# Approximate values from a learned model for real and hypothetical materials (not first-principles results)

* SnGe7Te8 (R3m), As on Ge's site: ML-r2SCAN+rVV10 with HSE06 band edges (remark: further charges may be stable) ε(+/0) − E_v 0.39 eV
* TmGaS3 (P-1), antisite gallium on the sulfur sublattice (GaS): ML-HSE06 (remark: further charges may be stable; 4f levels left out) ε(+/0) − E_v 2.07 eV
* barium tetratitanate (BaTi4O9) (Pmmn), manganese on the titanium site (MnTi): ML-HSE06 (remark: further charges may be stable) ε(+/0) − E_v 0.70 eV
* copper chromate (CuCrO4) (P2_1/m), chromium self-interstitial (Cr(i)): ML-r2SCAN with HSE06 band edges (remark: further charges may be stable) ε(+/0) − E_v 2.33 eV
* zirconium(IV) sulfide (ZrS2) (R-3m), hydrogen interstitial defect (H(i)): ML-r2SCAN+rVV10 with HSE06 band edges (remark: further charges may be stable) ε(+/0) − E_v 1.65 eV
* KZnGa3P4 (P3m1), antisite phosphorus on the potassium sublattice (PK): ML-HSE06 (remark: further charges may be stable) ε(+/0) − E_v 0.46 eV
* gallium(III) oxide (Ga2O3) (C2/m), yttrium on the gallium site (YGa): ML-PBE0 (remark: further charges may be stable) ε(+/0) − E_v 0.95 eV
* Al3O3N (Pnma), silicon on the aluminum site (SiAl): ML-HSE06 (remark: further charges may be stable) ε(+/0) − E_v 5.61 eV
* rhombohedral gallium trifluoride, fluorine vacancy (VF): ML-HSE06 (remark: further charges may be stable) ε(+/0) − E_v 6.17 eV
* Li2MgBr4 (Cmmm), yttrium on the magnesium site (YMg): ML-r2SCAN with HSE06 band edges (remark: further charges may be stable) ε(+/0) − E_v 4.70 eV
* FeAlN2 (I-42d), nitrogen self-interstitial (N(i)): ML-r2SCAN with HSE06 band edges (remark: further charges may be stable) ε(+/0) − E_v 1.54 eV
* Mg2TaN3 (C2/m), nitrogen vacancy (VN): ML-HSE06 (remark: further charges may be stable) ε(+/0) − E_v 2.16 eV
* MgCdO2 (Cm), Pd on Mg's site: ML-HSE06 (remark: further charges may be stable) ε(+/0) − E_v 1.48 eV
* Na3Ce2NpSe6 (C2/m), antisite selenium on the neptunium sublattice (SeNp): ML-r2SCAN with HSE06 band edges (remark: further charges may be stable) ε(+/0) − E_v 0.47 eV
* CdZnSe2 (P2_1), cadmium self-interstitial (Cd(i)): ML-HSE06 (remark: further charges may be stable) ε(+/0) − E_v 1.81 eV
* InGeS3 (C2/m), As on S's site: ML-r2SCAN+rVV10 with HSE06 band edges (remark: further charges may be stable) ε(+/0) − E_v 0.60 eV